To the reader: each result here is what a machine-learned model estimates the named functional would give, not a calculation or measurement. Some random noise has been added.

Property: association energy (neutral defects, positive = bound); system: the B–Ag complex (B(i)–Ag(Ge)) in zinc-blende SiGe (ordered alloy phase); ML-predicted HSE06 value: 3.2 eV.
Based on ML-predicted HSE06, the pairing energy (neutral defects, positive if bound) for interstitial Mn next to interstitial Mo in zinc-blende GaAs (F-43m) is estimated at 1.30 eV.
Estimated relaxed separation energy per unit area for the interface between Au (001) and FeB-type TiSi (110) containing a sheet density of 1.3e15 chlorine atoms per cm² (remark: not checked against measurements) (ML-predicted r²SCAN): about 0.09 J m⁻².
Question: For Ce (001) in contact with Zr-terminated aluminium diboride-type ZrB₂ (0001) across an interface containing 12.5 atoms of oxygen per square nanometre (remark: not checked against measurements), what is the relaxed separation work (lower of the values for leaving the impurity on the film or on the substrate) in ML-predicted r²SCAN? Answer: 2.7 J m⁻².
Method: ML-predicted HSE06; property: trap binding energy (last interstitial only, all species neutral, positive if trapped); structure: the defect in diamond cubic Si made by adding the Pd_i defect to a vacant site bordered by one P in substitutional positions; value: about 3.99 eV.
Here the segregation energy per atom (most stable interface position minus a position inside the semiconductor) for a substitutional phosphorus atom sitting between the Pt film and the SiGe (100) surface (remark: an idealized interface) is given by ML-predicted r²SCAN as -1.05 eV.
[ML-predicted HSE06] The association energy (isolated defects minus complex) for neutral pair from neutral constituents for Mg on Si's site next to interstitial Zn in zinc-blende SiGe (F-43m, an ordered alloy) is 1.65 eV.
For reference, the ML-predicted r²SCAN relaxed work of separation (impurity left on the energetically preferred surface) for the La (111)/B-terminated aluminium diboride-type ZrB₂ (0001) junction incorporating 0.43 ML of sulfur (remark: not checked against measurements) is about 3.8 J m⁻².
ML-predicted r²SCAN+rVV10 | the interface between Ag (111) and rock salt-type ZrN (001) containing 5.7 atoms/nm² of sulfur (remark: this method has passed no lab check, and failed one on pairs that react) | work of separation (relaxed, with the impurity staying on whichever surface gives the lower energy) | 1.4 J m⁻²
